Output of a DFT surrogate for materials that may not exist (not calculations).

Ce2ZrAlPd2 (P-4m2), (001)-oriented surface
functional: an ML model of the study of adsorption in HSE06 (starting from r2SCAN's structures)
adsorption energy E_ads of OH calculated with the HSE06 hybrid functional: -2.01 eV

SrMgSn6 (Amm2), (111) surface
functional: ML-r2SCAN meta-GGA
OH adsorption energy using the regularized-restored SCAN (r²SCAN) functional: -1.07 eV